Estimated by a model fitted to DFT

* baddeleyite (ZrO₂), sodium–gallium defect pair (Naᵢ–Ga_Zr): ML-predicted DFT-HSE06 binding energy E_b (E_F at the CBM, positive if bound) 0.77 eV